Machine-learning estimates, not calculations

{"formula": "Nb₂Se(001) (C2/m)/Pt₂Si(100) (I4/mmm) junction", "xc": "ML-estimated r2SCAN+rVV10", "separation work [J m⁻²]": 1.59}